Machine-learning estimates, not calculations

surrogate HSE06 hybrid DFT run on o-hafnium oxide [Pca2_1, No. 29], Cd-on-Hf substitution complexed with the O self-interstitial finished: binding energy (positive if they attract) (Cd_Hf(0) + O_i(0) → Cd_Hf–O_i(0)) = 1.25 eV
surrogate HSE06 hybrid DFT run on 4H-SiC [P63mc], Re on C's site next to S on C's site finished: binding energy (positive if they attract) (Re_C(+1) + S_C(+2) → Re_C–S_C(+3)) = -0.61 eV